Machine-learning estimates, not calculations

Compound & System & Theory & Binding energy (neutral pair from neutral constituents, positive means attraction) [eV] \\
\hline
diamond cubic Si & Li interstitial defect adjacent to a vanadium interstitial defect & estimated hybrid DFT (HSE06) & 0.65 \\